Surrogate-model predictions

Calculations on a Ni2Si(100)/BaMg2As2(0001) stack with ML-r²SCAN+rVV10 (remark: this method failed a lab check: work of separation) yield an ideal work of separation of 2.03 J m⁻².
With ML-r²SCAN+rVV10, we obtain for a Fe(100)/RuO2(110) stack an ideal work of separation of 3.16 J m⁻².
With ML-r²SCAN+rVV10, we obtain for a Mo3Si(110)/hexagonal CdS(11-20) stack (remark: this method failed a lab check: work of separation) an ideal work of separation of 2.33 J m⁻².
Calculations on a ZrNi3(10-10)/Ca(111) stack with ML-r²SCAN+rVV10 yield an ideal work of separation of 2.59 J m⁻².
Calculations on a RbSmSe2(10-14)/Ag2MoO4(110) stack with ML-r²SCAN+rVV10 yield an ideal work of separation of 1.01 J m⁻².
Calculations on a Nb2GaC(0001)/Hf2N2S(0001) stack with ML-r²SCAN+rVV10 (remark: this method failed a lab check: work of separation) yield an ideal work of separation of 3.52 J m⁻².
Calculations on a NiGe(001)/LaZn5(10-10) stack with ML-r²SCAN+rVV10 yield an ideal work of separation of 2.74 J m⁻².
With ML-r²SCAN+rVV10, we obtain for a Pd2Ge(10-10)/VRh3(100) stack an ideal work of separation of 4.22 J m⁻².